Output of a DFT surrogate for real and hypothetical materials (not calculations).

LiSbAs2Se6 (Cc, no. 9) by ML-HSEsol => formation energy -0.32 eV per atom